* melt-quenched amorphous Al₀.₇₈Bi₀.₁₃Ti₀.₀₉O₁.₅₄: ML-r²SCAN with HSE06's shift (remark: a learned potential made the glass; this method failed a lab check) estimated Tauc-plot optical bandgap 4.23 eV
* melt-quenched amorphous Si₀.₅₃Ta₀.₂₈B₀.₁₉O₂.₀₄: ML-r²SCAN with HSE06's shift (remark: a learned potential made the glass; this method failed a lab check) estimated Tauc-plot optical bandgap 5.32 eV
* a-Ge-Ba-O (cation ratio Ge:Ba = 54:46): ML-r²SCAN with HSE06's shift (remark: a learned potential made the glass; this method failed a lab check) estimated Tauc-plot optical bandgap 4.61 eV
* melt-quenched amorphous aluminum tantalum lanthanum silicon oxynitride (Ta/(Al+Ta+La+Si) = 0.23, La/(Al+Ta+La+Si) = 0.19, Si/(Al+Ta+La+Si) = 0.13, N/(N+O) = 0.31): ML-r²SCAN with HSE06's shift (remark: a learned potential made the glass; this method failed a lab check) estimated Tauc-plot optical bandgap 4.02 eV
* melt-quenched amorphous Ge₀.₂As₀.₁₄Se₀.₆₆: ML-r²SCAN with HSE06's shift (remark: a learned potential made the glass; this method failed a lab check) estimated Tauc-plot optical bandgap 1.71 eV
* amorphous Al15S68Te17: ML-r²SCAN with HSE06's shift (remark: a learned potential made the glass; this method failed a lab check) estimated Tauc-plot optical bandgap 1.14 eV
* melt-quenched amorphous Al₀.₆Zr₀.₃₃Ti₀.₀₇O₁.₇: ML-r²SCAN with HSE06's shift (remark: a learned potential made the glass; this method failed a lab check) estimated Tauc-plot optical bandgap 4.52 eV
* melt-quenched amorphous hafnium aluminum lanthanum oxynitride (Al/(Hf+Al+La) = 0.18, La/(Hf+Al+La) = 0.08, N/(N+O) = 0.46): ML-r²SCAN with HSE06's shift (remark: a learned potential made the glass; this method failed a lab check) estimated Tauc-plot optical bandgap 3.44 eV
* melt-quenched amorphous B₀.₈₆Pb₀.₁₄O₁.₄₃: ML-r²SCAN with HSE06's shift (remark: a learned potential made the glass; this method failed a lab check) estimated Tauc-plot optical bandgap 5.36 eV
* melt-quenched amorphous tin aluminum oxynitride (Al/(Sn+Al) = 0.14, N/(N+O) = 0.14): ML-r²SCAN with HSE06's shift (remark: a learned potential made the glass; this method failed a lab check) estimated Tauc-plot optical bandgap 2.32 eV
* melt-quenched amorphous Nb₀.₄₁Ge₀.₂₄Se₀.₃₅: ML-r²SCAN with HSE06's shift (remark: a learned potential made the glass; this method failed a lab check) estimated Tauc-plot optical bandgap 2.06 eV
* amorphous Sb35S65: ML-r²SCAN with HSE06's shift (remark: a learned potential made the glass; this method failed a lab check) estimated Tauc-plot optical bandgap 1.84 eV
* amorphous Ta74Nb16Hf10 oxynitride with 48% N: ML-r²SCAN with HSE06's shift (remark: a learned potential made the glass; this method failed a lab check) estimated Tauc-plot optical bandgap 3.11 eV
* melt-quenched amorphous Zr₀.₆₇La₀.₁₉Y₀.₁₄O₁.₈₄: ML-r²SCAN with HSE06's shift (remark: a learned potential made the glass; this method failed a lab check) estimated Tauc-plot optical bandgap 5.21 eV
* melt-quenched amorphous Al₀.₃₄Si₀.₃₅La₀.₃₁O₁.₆₇: ML-r²SCAN with HSE06's shift (remark: a learned potential made the glass; this method failed a lab check) estimated Tauc-plot optical bandgap 6.36 eV
* melt-quenched amorphous Sr₀.₀₄Sb₀.₁₂Se₀.₈₄: ML-r²SCAN with HSE06's shift (remark: a learned potential made the glass; this method failed a lab check) estimated Tauc-plot optical bandgap 1.33 eV